{"compound": "Cu₂HgGeSeS₃", "space_group": "Cm", "system": "O_S center, in the growth regime where the defect forms most readily", "method": "ML-r²SCAN with HSE06 band edges", "remark": "further charges may be stable", "defect formation energy with EF halfway between the VBM and CBM [eV]": 0.85}
{"compound": "Cs₉Y₃Bi₃SbP₂", "space_group": "Pbcm", "method": "ML-HSE06 hybrid DFT", "estimated electronic band gap [eV]": 1.03}
{"compound": "Cs₃CrN₈", "space_group": "P2", "method": "ML-r²SCAN+U", "remark": "without LO-TO splitting", "highest Γ-point phonon frequency [cm^-1]": 2024}
{"compound": "melt-quenched amorphous Ge₄₃Te₄₉S₈", "method": "ML-r2SCAN meta-GGA", "remark": "a learned potential made the glass", "εs": 27.8}
{"compound": "Ba3ScRhO6", "space_group": "R-3c", "method": "ML-r2SCAN meta-GGA", "remark": "without LO-TO splitting", "highest Γ-point phonon frequency [cm^-1]": 569}
{"compound": "Zn₀.₄₃₇₅Cd₀.₅₆₂₅Se/In₀.₃₇₅Al₀.₆₂₅Sb on In₀.₁₂₅Al₀.₈₇₅Sb(110)", "method": "ML-HSE06 + spin-orbit coupling", "remark": "this method failed a lab check", "valence band offset (Zn₀.₄₃₇₅Cd₀.₅₆₂₅Se relative to In₀.₃₇₅Al₀.₆₂₅Sb) [eV]": -1.17}
{"compound": "Pt₉Zn₂In", "space_group": "P4/mmm", "method": "ML-r2SCAN meta-GGA", "bulk modulus [GPa]": 230}
{"compound": "Ba2ZnSi2O7", "space_group": "P-421m", "system": "(201) surface", "method": "ML-r2SCAN meta-GGA", "surface energy [J/m²]": 0.93}
{"compound": "Ca₂RuC₁₈H₁₈Br₆", "space_group": "P3̄", "method": "ML-r²SCAN+rVV10", "elastic shear modulus [GPa]": 28.2}
{"compound": "interface between a-Ti₀.₈Ho₀.₂O₁.₉ and 1L MoS₂", "method": "ML-r²SCAN with hybrid band edges", "remark": "a learned potential made the glass; this method failed a lab check; 4f levels left out", "conduction-edge offset (Ti₀.₈Ho₀.₂O₁.₉ relative to MoS₂) [eV]": 0.89}
{"compound": "Ba₉B₃SbSe₆S₉", "space_group": "P1", "method": "ML-r²SCAN+rVV10", "ΔEf [eV atom⁻¹]": -1.78}
{"compound": "BaB2Se6", "space_group": "C2/m", "method": "ML-r2SCAN meta-GGA", "mh* [m0]": 0.86}
{"compound": "SrScTiPt2", "space_group": "I-4m2", "system": "(001) surface", "method": "ML-r2SCAN meta-GGA", "surface energy [J/m²]": 1.08}
{"compound": "R-3m Bi(0001) on I-42m Cu2ZnGeS4(001)", "method": "ML-r²SCAN+rVV10 with HSE06 band edges", "remark": "this method failed a lab check", "Schottky barrier height for electrons [eV]": 0.72}
{"compound": "Li₂Nb₂SeS₃", "space_group": "P3m1", "method": "ML-r2SCAN meta-GGA", "electron band mass [m0]": 0.68}
{"compound": "Ti (titanium)", "space_group": "P6₃/mmc", "system": "dilute Nb impurity", "method": "ML-r2SCAN meta-GGA", "solution energy relative to the elemental solute [eV]": 0.39}
{"compound": "Sr2YbMgMo3O10", "space_group": "P-1", "method": "ML-r²SCAN+U and HSE06", "static dielectric constant": 21.7}
{"compound": "Fr₂LaAgBr₆", "space_group": "Fm3̄m", "method": "ML-r²SCAN+rVV10", "electron band mass [m0]": 4.6}
{"compound": "CaZr0.75Ti0.25O3/LaGaO3 on La0.5Y0.5ScO3(001)", "method": "an ML model of a dielectric-dependent hybrid + spin-orbit coupling", "remark": "this method failed a lab check", "conduction band offset (LaGaO₃ relative to CaZr₀.₇₅Ti₀.₂₅O₃) [eV]": 0.78}
{"compound": "4H SiC(11-20) on F-43m AlP(100), fit 2", "method": "ML-r²SCAN+rVV10 with HSE06 band edges", "valence band offset (SiC relative to AlP) [eV]": -0.03}
{"compound": "La₂SiO₅(100) with a Ni(111) overlayer", "method": "ML-r²SCAN+rVV10", "remark": "this method failed a lab check", "W_sep [J/m²]": 1.19}
{"compound": "La₂Ni₃ on top of diamond(110)", "method": "ML-r²SCAN with HSE06 band edges", "remark": "this method failed a lab check", "Schottky barrier height for electrons [eV]": 4.11}
{"compound": "melt-quenched amorphous 19.3Al₂O₃·40HfO₂·14Y₂O₃·26.7BaO", "method": "ML-r2SCAN meta-GGA", "remark": "a learned potential made the glass", "εs": 14.5}
{"compound": "amorphous Si59Sr23Mg18 oxide", "method": "ML-r2SCAN meta-GGA", "remark": "a learned potential made the glass", "estimated band gap (tail states included) [eV]": 4.36}
{"compound": "Hf₂Mn₂Al", "space_group": "P4/mbm", "method": "ML-r2SCAN meta-GGA", "ΔEf [eV atom⁻¹]": -0.17}
{"compound": "melt-quenched amorphous 74.2TiO₂·17Y₂O₃·8.8B₂O₃", "method": "ML-r²SCAN with HSE06's shift", "remark": "a learned potential made the glass; this method failed a lab check", "estimated optical band gap (Tauc) [eV]": 4.23}
{"compound": "Pb2GeS4", "space_group": "P21/c", "method": "ML-r²SCAN+rVV10", "elastic shear modulus [GPa]": 13.3}
{"compound": "GaSb/GaAs₀.₀₆₂₅Sb₀.₉₃₇₅ on In₀.₂₅Ga₀.₇₅Sb(001)", "method": "ML-HSE06 + spin-orbit coupling", "remark": "this method failed a lab check", "valence band offset (GaSb relative to GaAs₀.₀₆₂₅Sb₀.₉₃₇₅) [eV]": 0.00}
{"compound": "Sr₀.₅Pb₀.₅SnO₃/LaAl₀.₅Y₀.₅O₃ on SrZrO₃(001)", "method": "an ML model of a dielectric-dependent hybrid + spin-orbit coupling", "remark": "this method failed a lab check", "valence band offset (Sr₀.₅Pb₀.₅SnO₃ relative to LaAl₀.₅Y₀.₅O₃) [eV]": 0.38}
{"compound": "AlSb/In0.5Al0.5P on GaAs(001)", "method": "ML-HSE06 + spin-orbit coupling", "remark": "this method failed a lab check", "conduction band offset (In₀.₅Al₀.₅P relative to AlSb) [eV]": 0.17}
{"compound": "Fe(110)/1L GeS junction", "method": "ML-r²SCAN+rVV10 with HSE06 band edges", "remark": "this method failed a lab check", "Schottky barrier height for electrons [eV]": 1.09}
{"compound": "P63/mmc NbSe2(0001) on Cmcm YGe3(001)", "method": "ML-r²SCAN+rVV10", "remark": "this method failed a lab check", "W_sep [J/m²]": 1.05}